Surrogate-model predictions

cubic NdCd(100)/cubic InP(100) interface; estimated r2SCAN+rVV10 (remark: this method failed a lab check: work of separation); work of separation: 2.73 J m-2